Note: every value here is a machine-learned estimate of the named method's result; none was calculated or measured. Some random noise has been added.

In the case of Be on Si's site next to Nb on Si's site in diamond cubic Si (Fd-3m), the binding energy (positive if they attract) (between neutral defects) from ML-predicted HSE06 hybrid DFT is 1.8 eV.
ML-predicted r2SCAN+rVV10 | the Be(0001)/rutile-type MgF2(101) junction incorporating an amount of B equivalent to 0.42 ML (remark: this method failed a lab check: a work of adhesion's change between two substrates) | separation energy per unit area (after relaxation, impurity kept on the side that minimizes the energy) | 0.3 J/m²
Within ML-predicted r2SCAN meta-GGA, the best-site segregation energy (interface minus semiconductor interior) for an extra W atom between lattice sites at the buried interface of TiB2-covered Si(111) (remark: an idealized interface) comes to -2.75 eV.
For the nearest-neighbour pair of H at a site normally held by S and F occupying one S site in 1L-WS2, the pair dissociation energy (energy needed to split the neutral pair into isolated neutral defects) at the ML-predicted HSE06 hybrid DFT level of theory is 1.54 eV.
The segregation energy (minimum dopant energy over interface sites minus its energy within the semiconductor) for substitutional Ge at the junction of ErAu and Si(111) (remark: an idealized interface), according to ML-predicted r2SCAN meta-GGA, is 0.09 eV.
Within the ML-predicted r2SCAN+rVV10 approximation, the relaxed separation work for the W(110)-on-rhombohedral perovskite-type LaAlO3(11-20) interface carrying 9.9 atoms/nm² of B (remark: this method failed a lab check: a work of adhesion's change between two substrates) takes the value 2.14 J/m².
